Estimates, from a fitted model

Table. ML-estimated volume per atom V₀ [Å³ per atom].
NaFeSiAs2O9 = 12.51
Li6TlBi4 = 23.0
Tb2FeTa4 = 20.4
O12PtTi6S3Br2 = 15.93
Mo3Sb6.58Bi0.42 = 22.1
AlPH4NO4F = 8.92
Ca5Ir6In2 = 20.9
Na2Tb6PtC4O17 = 12.42